Estimated by a model fitted to DFT

Crystal & System & Method & Result \\
\hline
A-La2O3 & P occupying one O site adjacent to the Zn_La substitutional defect & ML-HSE06 & pair binding energy (P_O(-1) + Zn_La(-1) → P_O–Zn_La(-2)) 1.06 eV \\
C-type Y2O3 & single Ca atom replacing Y as a nearest neighbour of F at an interstitial site & ML-HSE06 & association energy for Ca_Y(-1) + F_i(-1) → Ca_Y–F_i(-2) -0.12 eV \\